# Neural-network predictions for materials that may not exist (not first-principles results)

Calculations on the copper magnesium cobalt oxide CuMgCoO3 in P4/nmm with ML-r²SCAN+U yield an imaginary part of the dielectric constant due to interband transitions at 1 eV of 3.20.